Estimates, from a fitted model

# ML-estimated Debye temperature [K]; ML-estimated volume per atom [Å³/atom]
SrY2NiO5, 420, 13.00
CCo3Zn, 439, 10.51
Ge4Ir2O [Fd-3m], 282, 15.92
In4O5Yb5, 234, 18.49
GaHfSb [P63/mmc], 275, 20.4
TlNi2O2, 225, 14.01
DyGa11Ir4Zr2, 291, 16.64
BiHSe, 157, 21.5
Sn0.7Pd0.62Pb0.38Se0.3 [Fm-3m], 178, 22.1
Ce7Co2.56Ge5.44In6, 230, 23.2
BeIrO6Sr3, 382, 13.07
CaRu4Sb12, 269, 23.4
As3Mn3Re2, 329, 14.63